Surrogate-model predictions

Pb(111) on top of Ta2C(01−11) was studied in estimated r2SCAN+rVV10 (remark: this method has passed no lab check, and failed one on pairs that react), where its ideal work of separation equals 1.84 J m⁻².
YB12(110) on cubic CdSe(110) was studied in estimated r2SCAN+rVV10 (remark: this method failed a lab check: work of separation), where its ideal work of separation equals 1.29 J m⁻².
HoRh(100) on Ir3Ge7(110) was studied in estimated r2SCAN+rVV10, where its ideal work of separation equals 3.65 J m⁻².
Ibam Ba2ZnBi2(011) on Pna21 ZnCl2(010) was studied in estimated r2SCAN+rVV10, where its ideal work of separation equals 0.92 J m⁻².